ML-r2SCAN+rVV10 predicts that RhVSe4 (Pmn21) has an E_form of -0.67 eV/atom. ML-r2SCAN gives monoclinic Nb3In15As2S10 (Pm, No. 6) an E_form of -0.57 eV/atom. ML-PBEsol predicts that monoclinic Y5ScP6 (C2/m, No. 12) has an E_form of -1.64 eV/atom. ML-r2SCAN predicts that monoclinic Y9Al8Zn2Ni14Sn6 (P2/c, No. 13) has an E_form of -0.61 eV/atom. ML-HSE06 gives tetragonal Ra2ScPtO5F (P4mm, No. 99) an E_form of -2.57 eV/atom. ML-r2SCAN gives orthorhombic IrPd5 (Cmmm, No. 65) an E_form of 0.08 eV/atom. ML-r2SCAN predicts that AgSiAs (Pbca) has an E_form of 0.01 eV/atom. ML-r2SCAN gives Y3Sc3In2S12 (P-42c) an E_form of -1.88 eV/atom.